Ag<sub>3</sub>PS<sub>4</sub>(010) (Pmn2<sub>1</sub>) with a Tm(10-10) (P6<sub>3</sub>/mmc) overlayer
functional: ML-r2SCAN+rVV10 with HSE06 band edges
remark: this method failed a lab check; 4f levels left out
hole barrier: 1.15 eV

R-3 Pd20Te7(01-12) on I-42m Ag2BaGeS4(001)
functional: ML-r2SCAN+rVV10 with HSE06 band edges
remark: this method failed a lab check
hole barrier: 0.69 eV

BeSe(100) (F-43m) with a ZrMo<sub>2</sub>(100) (Fd-3m) overlayer, lattice match 3
functional: ML-r2SCAN+rVV10 with HSE06 band edges
remark: this method failed a lab check
hole barrier: 1.79 eV

Cmcm NbB(010) on Pnma Sb2Se3(100)
functional: ML-r2SCAN+rVV10 with HSE06 band edges
remark: this method failed a lab check
hole barrier: 0.73 eV

InAs(110) (F-43m) with a Ti<sub>2</sub>AlC(0001) (P6<sub>3</sub>/mmc) overlayer
functional: ML-r2SCAN+rVV10 with HSE06 band edges
remark: this method failed a lab check
hole barrier: 0.74 eV

AlInP<sub>2</sub>(100) (P-4m2) [zincblende (110)] with a FeCo(110) (Pm-3m) overlayer
functional: ML-r2SCAN+rVV10 with HSE06 band edges
remark: this method failed a lab check
hole barrier: 1.43 eV

PbS(100) (Fm-3m) with an Ag<sub>3</sub>Sn(001) (Pmmn) overlayer
functional: ML-r2SCAN+rVV10 with HSE06 band edges
remark: this method failed a lab check
hole barrier: 0.51 eV

Sc<sub>2</sub>O<sub>3</sub>(110) (Ia-3) with a Ti<sub>5</sub>Al<sub>2</sub>C<sub>3</sub>(0001) (R-3m) overlayer
functional: ML-r2SCAN+rVV10 with HSE06 band edges
remark: this method failed a lab check
hole barrier: 4.74 eV